Estimates, from a fitted model

# ML-estimated forbidden gap [electron volts]; ML-estimated Debye temperature [K]
ZnSiAs$_{1.8}$P$_{0.2}$ is 1.8 360
Mn$_{3}$As$_{4}$Se$_{9}$ is 1.4 180
Cs$_{3}$NS$_{3}$O$_{13}$ is 4.1 200
EuHO$_{2}$ is 3.7 360
Sb$_{1.7}$Cu$_{0.3}$S$_{3}$ is 1.2 220
Sr3Lu2B4O12 is 6.3 430
Rb$_{2}$PdH$_{9}$ is 4.5 200
Cs2NiSe2(H2O)2 is 2.4 170